Predictions of a model fitted to DFT for materials that may not exist (not calculations).

Crystal  Symmetry  Case  Method  Remark  Result
NaMnAs2O7  C2  O migration by the interstitial mechanism, path: the easiest  ML-r2SCAN on a learned potential's paths  -  migration barrier 0.87 eV
Fr₃Sc₃TiS₈  R3̄m, no. 166  -  ML-DFT (r2SCAN)  -  hole mass 0.66 m_e
(001) Ag₂CdSiTe₄ surface  I4̄2m, no. 121  -  an ML model of the study of adsorption in HSE06 (starting from r2SCAN's structures)  -  adsorption energy of CO by HSE06 -0.19 eV
amorphous zirconium-molybdenum-silicon (72 at.% Zr, 15 at.% Mo and 13 at.% Si)  -  -  ML-DFT (r2SCAN)  a learned potential made the glass  density 6.70 g/cm³